Estimates, from a fitted model

For each compound: ML-estimated band gap [eV]; ML-estimated Debye temperature θ_D [kelvin]; ML-estimated incompressibility [GPa]; ML-estimated modulus of rigidity [GPa]; ML-estimated highest Raman-active frequency [cm-1]
La3AlSnS7 = 2.46 270 55 27.6 448
In$_{0.93}$Ga$_{0.07}$CuS$_{2}$ = 1.53 280 68 26.5 341
Pd$_{0.02}$Pt$_{0.98}$Se$_{2}$ (P-3m1) = 0.91 200 49 29.0 230
Sr$_{2}$Cr$_{0.08}$Sc$_{0.92}$GaO$_{5}$ = 4.24 450 120 58 771
Li2Nd2Ge2S9H2 = 3.02 290 45 24.4 1010
NaGaSe1.7S0.3 = 2.69 210 32 13.6 340
BaBi0.95Gd0.05BO4 = 3.53 280 57 30.2 1259
Sr$_{2}$HgO$_{3}$ = 3.08 270 79 35.0 553
Sc$_{2}$TiCaO$_{6}$ = 3.73 630 160 91 738
Ir$_{4}$K$_{10}$S$_{17}$Zn$_{4}$ = 1.27 230 35 17.0 396
Ag3TeBr = 0.79 140 43 11.4 176
Sb$_{0.6}$P$_{1.4}$O$_{5}$ = 5.06 450 49 37.4 1275
Zn$_{0.5}$Cd$_{0.19}$S$_{0.5}$O$_{0.81}$ = 3.31 320 80 29.9 761
Al$_{0.95}$As$_{0.9}$Ga$_{0.05}$P$_{0.1}$ = 2.18 390 75 43.0 417
GaHO$_{1.8}$S$_{0.2}$ = 4.31 440 77 38.1 2301
C$_{14}$CdH$_{12}$N$_{8}$O$_{2}$ = 3.06 270 13 6.7 3281
HoIr$_{0.08}$Ru$_{3.92}$Se$_{12}$ = 0.53 280 90 47.2 290
Cd$_{0.45}$Hg$_{0.05}$In$_{2.25}$Ag$_{0.25}$Te$_{4}$ = 0.72 160 29 13.9 189
Ca$_{2}$CoTi$_{2}$S$_{6}$O = 1.29 330 63 28.2 575
Sr$_{3}$Al$_{6}$Fe$_{4}$RhO$_{18}$ = 2.21 460 120 49.0 896
Eu$_{2}$BaSe$_{3}$ = 2.21 210 46 26.2 150
Ca3Si0.13Ge0.87O = 0.82 430 67 46.3 395
Zn$_{0.06}$Mn$_{1.94}$Ga$_{2}$S$_{5}$ (P-3m1) = 2.42 280 49 24.9 445
Te$_{4}$ZnAlGa = 1.87 220 36 22.0 314